Surrogate-model predictions

Q: What does estimated r2SCAN+rVV10 give for P-31m Li2ZrF6(10-10) on Fm-3m Na2Te(110)?
A: The work of separation is 0.4 J/m².